Machine-learning estimates, not calculations

With estimated HSE06, we obtain for K on C's site next to N on C's site in diamond (remark: shallow levels aren't counted) an energy of the 0/-1 transition below the conduction band bottom of 3.23 eV.